Machine-learning estimates, not calculations

{"compound": "Si-I", "system": "single Pd atom replacing Si in the first coordination shell of C substituting for Si", "method": "surrogate HSE06", "remark": "shallow levels aren't counted", "transition level above valence band (0/-1) [eV]": 0.95}
{"compound": "bixbyite In2O3", "system": "nearest-neighbour configuration of substitutional Ni on the In site and Ga at a site normally held by O", "method": "ML-estimated HSE06", "remark": "shallow levels aren't counted", "transition level for +4/+2 relative to the VBM [eV]": 1.57}
{"compound": "monoclinic HfO2", "space_group": "P21/c", "system": "Al_Hf-B_Hf pair", "method": "ML-predicted HSE06", "remark": "shallow levels aren't counted", "thermodynamic +1/0 level above the valence band [eV]": 0.62}
{"compound": "α-Al2O3", "system": "F_O-Ta_Al complex", "method": "surrogate HSE06", "remark": "shallow levels aren't counted", "+1/0 level, VBM-referenced [eV]": 6.54}
{"compound": "wurtzite GaN", "system": "interstitial Be beside Si on the Ga site", "method": "ML-predicted HSE06", "remark": "shallow levels aren't counted", "transition level above valence band (+3/+1) [eV]": 2.81}
{"compound": "wurtzite AlN", "system": "Mo on the Al sublattice paired with the Fe-on-Al substitution at nearest-neighbour distance", "method": "ML-estimated HSE06", "remark": "shallow levels aren't counted", "transition level above valence band (+2/+1) [eV]": 1.9}
{"compound": "4H-SiC", "system": "C interstitial beside substitutional Sn on the Si sublattice", "method": "ML-predicted HSE06", "remark": "shallow levels aren't counted", "transition level above valence band (0/-1) [eV]": 2.43}
{"compound": "quartz (SiO2)", "space_group": "P3221", "system": "beryllium on the silicon site paired with hafnium replacing a silicon atom", "method": "surrogate HSE06", "remark": "shallow levels aren't counted", "ε(-1/-2) above the valence band maximum [eV]": 3.35}